crystal & theory & remark & band offset VBM(first layer) − VBM(second layer) [eV] \\
\hline
β-Al0.5In0.25Ga1.25O3/β-(AlxGa1−x)2O3 (x = 0.625) heterostructure on β-Ga2O3(001) & an ML model of a dielectric-dependent hybrid+SOC & this method failed a lab check & 0.3 \\
La0.5Bi0.5Al0.25Sc0.75O3/strontium zirconate heterostructure on NdScO3(001) & an ML model of a dielectric-dependent hybrid+SOC & this method failed a lab check & 1.2 \\
β-Al1.5In0.25Ga0.25O3/β-AlInxGa1−xO3 (x = 0.5) heterostructure on β-Al0.75Ga1.25O3(−201) & an ML model of a dielectric-dependent hybrid+SOC & this method failed a lab check & -0.4 \\
Sr0.5Pb0.5Hf0.5Sn0.5O3/SrxPb1−xZrO3 (x = 0.5) heterostructure on La0.5Y0.5LuO3(001) & an ML model of a dielectric-dependent hybrid+SOC & this method failed a lab check & -0.3 \\
LaInxY1−xO3 (x = 0.5)/K0.5Ag0.5Ta0.5Nb0.5O3 heterostructure on Sr0.5Pb0.5TiO3(001) & an ML model of a dielectric-dependent hybrid+SOC & this method failed a lab check & -0.3 \\
β-AlIn0.5Ga0.5O3/β-Al1.5In0.5O3 on β-Al0.25Ga1.75O3(001) & an ML model of a dielectric-dependent hybrid+SOC & this method failed a lab check & 0.3 \\
barium titanate/LaAlxSc1−xO3 (x = 0.5) heterostructure on PrScO3(001) & an ML model of a dielectric-dependent hybrid+SOC & this method failed a lab check & 0.3 \\
β-Al1.25In0.25Ga0.5O3/β-(AlxGa1−x)2O3 (x = 0.375) heterostructure on β-In0.25Ga1.75O3(001) & an ML model of a dielectric-dependent hybrid+SOC & this method failed a lab check & -0.2 \\
β-AlxIn1−xGaO3 (x = 0.5)/β-(AlxGa1−x)2O3 (x = 0.375) heterostructure on β-Al1.25Ga0.75O3(010) & an ML model of a dielectric-dependent hybrid+SOC & this method failed a lab check & 0.3 \\
Sr0.5Pb0.5Zr0.75Hf0.25O3/potassium niobate heterostructure on CaHfO3(001) & an ML model of a dielectric-dependent hybrid+SOC & this method failed a lab check & 0.9 \\
LaScO3/PbHf0.25Ge0.75O3 on SrTiO3(001) & an ML model of a dielectric-dependent hybrid+SOC & this method failed a lab check & -0.7 \\
Ba0.5Ca0.5SnO3/BaHf0.75Sn0.25O3 on K0.5Na0.5TaO3(001) & an ML model of a dielectric-dependent hybrid+SOC & this method failed a lab check & -0.3 \\
bismuth scandate/LaScxLu1−xO3 (x = 0.25) heterostructure on SrHf0.5Ge0.5O3(001) & an ML model of a dielectric-dependent hybrid+SOC & this method failed a lab check & 0.4 \\
lanthanum aluminate/SrSnxTi1−xO3 (x = 0.75) heterostructure on Ba0.5Ca0.5Zr0.75Ti0.25O3(001) & an ML model of a dielectric-dependent hybrid+SOC & this method failed a lab check & 0.5 \\
strontium hafnate/SrxPb1−xTiO3 (x = 0.5) heterostructure on PbHfO3(001) & an ML model of a dielectric-dependent hybrid+SOC & this method failed a lab check & -1.4 \\
β-Al1.5In0.25Ga0.25O3/β-(AlxGa1−x)2O3 (x = 0.375) heterostructure on β-AlGaO3(010) & an ML model of a dielectric-dependent hybrid+SOC & this method failed a lab check & -0.2 \\